Estimates, from a fitted model

For each compound: ML-estimated bandgap [eV]; ML-estimated energy of formation [eV/atom]; ML-estimated Debye θ [K]; ML-estimated polycrystalline Young's modulus [GPa]
MnH8N4I2: 2.60, -0.29, 216, 20.5
Ag3Se0.98W0.02NO3: 2.03, -0.17, 161, 26.6
Ga0.88In0.12Se: 1.96, -0.79, 208, 46.6
Br10Se2Te: 2.18, -0.32, 119, 15.2
Ba2MoO5: 3.48, -2.80, 313, 88
TlGdSe2: 1.61, -1.51, 176, 56
Cs6Na3GaSb4: 0.82, -0.57, 129, 18.4
Gd0.96Y0.04ScS3: 2.05, -2.28, 322, 96
Ca3In2P4: 1.48, -0.95, 322, 82
Li4Cu3O5: 1.68, -1.51, 448, 106
InS0.75Se0.25: 1.77, -0.67, 198, 49.1
Ba3InSe0.12S3.88Cl: 3.40, -2.08, 222, 55
Li2.64As0.8Se0.36: 1.98, -0.96, 412, 73
Ag0.1Na0.9ScTe2: 1.14, -1.31, 208, 50
Pr3Si2O8Cl: 5.91, -3.52, 418, 134
Lu2NiCl8: 3.60, -2.05, 182, 30.0
Pb3MgNb1.9Ta0.1O9: 3.50, -2.29, 334, 134
Se0.1O0.9: 3.74, 0.00, 200, 16.7
KCe0.15As0.85Se2: 1.51, -0.86, 168, 25.0
Cs2AgBi0.6Sb0.4Br6: 2.15, -1.24, 138, 23.2
Sr0.03Ba1.97CoWO6: 2.46, -2.65, 367, 162
CsCa2H17Br4N6: 4.89, -0.77, 254, 26.2
MnSe0.92O0.08: 2.75, -0.86, 221, 44.5
Rb4Cu3Bi9S17: 0.66, -0.57, 202, 50